* Sr2HfGa4O10 [C2/m, #12]: ML-DD-r2SCANH with spin-orbit coupling excess of the least direct gap over the band gap by DD-r2SCANH 0.015 eV
* Mg4Pb5SnO16 [Cm, #8]: ML-DD-r2SCANH with spin-orbit coupling excess of the least direct gap over the band gap by DD-r2SCANH 0.025 eV